Crystal  Space group  System  Theory  Remark  (0/+) donor level above the valence band [eV]
CCsNS  #62  Cu interstitial  ML-r²SCAN+rVV10 with HSE06 band edges  further charges may be stable  3.29